SnSr3O4 (Cm), Sr(Sn) defect
functional: an ML model of the study of a defect (r2SCAN, against HSE06's band edges, with one trapped carrier's self-interaction removed)
remark: further charges may be stable
defect formation energy (DFE) with EF at the center of the band gap, under defect-favoring growth conditions: 0.90 eV

W2Li2O7 (P-1), Pd(i) defect, under the most favorable growth conditions for the defect
functional: ML-r2SCAN with HSE06 band edges
remark: further charges may be stable
defect formation energy with EF halfway between the VBM and CBM: 1.84 eV

half-Heusler IrTaGe, Cd(i) defect
functional: an ML model of the study of a defect (r2SCAN, against HSE06's band edges)
remark: further charges may be stable
defect formation energy (DFE) with EF at the center of the band gap, under defect-favoring growth conditions: 4.24 eV

ZnCd7Te8 (F-43m), Cl(Te) defect
functional: an ML model of the study of a defect (r2SCAN+rVV10, against HSE06's band edges, with one trapped carrier's self-interaction removed)
remark: further charges may be stable
defect formation energy (DFE) with EF at the center of the band gap, under defect-favoring growth conditions: 0.42 eV

Lu2O3 (Ia-3), interstitial H, in the growth that favours it most
functional: ML-r2SCAN with HSE06 band edges
remark: further charges may be stable
defect formation energy with EF halfway between the VBM and CBM: 1.04 eV

Rh4Ba3O9 (P-1), Fe(Rh) defect, under the most favorable growth conditions for the defect
functional: ML-r2SCAN with HSE06 band edges
remark: further charges may be stable
defect formation energy with EF halfway between the VBM and CBM: 0.32 eV

In2Ba4Te2Se5 (P4/mbm), Cu(In) defect
functional: an ML model of the study of a defect (r2SCAN+rVV10, against HSE06's band edges)
remark: further charges may be stable
defect formation energy (DFE) with EF at the center of the band gap, under defect-favoring growth conditions: 0.36 eV

TiBaO3 (R3m), Ag(i) defect
functional: an ML model of the study of a defect (r2SCAN, against HSE06's band edges)
remark: further charges may be stable
defect formation energy (DFE) with EF at the center of the band gap, under defect-favoring growth conditions: 5.98 eV

LaSbO4 (P2/c), Br(O) defect
functional: an ML model of the study of a defect (r2SCAN, against HSE06's band edges)
remark: further charges may be stable
defect formation energy (DFE) with EF at the center of the band gap, under defect-favoring growth conditions: 1.96 eV

ZrMgN2 (R-3m), Si(N) defect, under the most favorable growth conditions for the defect
functional: ML-r2SCAN with HSE06 band edges
remark: further charges may be stable
defect formation energy with EF halfway between the VBM and CBM: 4.91 eV

Nb7VLi8O24 (R3), Ga(Nb) defect, under the most favorable growth conditions for the defect
functional: ML-r2SCAN with HSE06 band edges
remark: further charges may be stable
defect formation energy with EF halfway between the VBM and CBM: 1.14 eV

Mg3Sb2 (P2/m), Mg vacancy, in the growth that favours it most
functional: ML-r2SCAN with HSE06 band edges
remark: further charges may be stable
defect formation energy with EF halfway between the VBM and CBM: 0.60 eV